Task: estimate the ML-DFT-r2SCAN result for Sc5Te4 (I4/m).
Answer: shear modulus 21.1 GPa

Q: What does ML-DFT-r2SCAN give for Zr3NbSi7P7Pd16 (P-4m2)?
A: The shear modulus is 55 GPa.

Task: estimate the ML-DFT-r2SCAN result for La8As3PS3 (R-3m).
Answer: shear modulus 37.4 GPa

Task: estimate the ML-r2SCAN+U result for La4Ni3InO12 (R-3).
Answer: shear modulus 72 GPa

Q: What does ML-r2SCAN+rVV10 give for Li2SiSb (P4/mmm)?
A: The shear modulus is 27.5 GPa.

Task: estimate the ML-DFT-r2SCAN result for Be15CrGeO17 (Pnc2).
Answer: shear modulus 135 GPa

Task: estimate the ML-DFT-r2SCAN result for Y18Sc3AgTe7Se20 (P4mm).
Answer: shear modulus 35.1 GPa

Q: What does ML-DFT-r2SCAN give for NbSr6Sb (Pmm2)?
A: The shear modulus is 10.3 GPa.

Task: estimate the ML-DFT-r2SCAN result for SrTiGe2 (Cmcm).
Answer: shear modulus 42.3 GPa

Task: estimate the ML-DFT-r2SCAN result for Ba2P12Pt3RhPbO2 (R-3m).
Answer: shear modulus 59 GPa

Q: What does ML-DFT-r2SCAN give for BSc3AlHf2Nb5O24 (P-1)?
A: The shear modulus is 80 GPa.

Task: estimate the ML-DFT-r2SCAN result for La2Cr2C3 (C2/m).
Answer: shear modulus 55 GPa

Q: What does ML-DFT-r2SCAN give for MnMoCN (P-42m)?
A: The shear modulus is 99 GPa.

Q: What does ML-DFT-r2SCAN give for Ca5LaAu6 (Immm)?
A: The shear modulus is 21.7 GPa.

Task: estimate the ML-DFT-r2SCAN result for Ta4ZrN5 (I4/m).
Answer: shear modulus 152 GPa

Q: What does ML-DFT-r2SCAN give for Y8BO4N3 (R-3m)?
A: The shear modulus is 105 GPa.